Estimated by a model fitted to DFT

Fe on Ga's site next to W on Ga's site in β-Ga2O3 was studied in surrogate HSE06, where its energy gain upon Fe_Ga(-1) + W_Ga(0) → Fe_Ga–W_Ga(-1) equals 0.07 eV.
The 1NN complex of Cu at a site normally held by Ti with Fe on the Ti sublattice in tetragonal SrTiO3 was studied in ML-predicted HSE06, where its binding energy (attraction positive) for Cu_Ti(-2) + Fe_Ti(-1) → Cu_Ti–Fe_Ti(-3) equals 0.01 eV.
Within surrogate HSE06, a sodium interstitial beside a Sn_Hf substitution in m-HfO2 (remark: shallow levels aren't counted) is found to have a +1/-1 transition level relative to the CBM (downward) of 1.43 eV.
As interstitial, q = +3 in HfZrO4 (ordered ferroelectric) was studied in ML-predicted r2SCAN, where its migration energy equals 2.1 eV.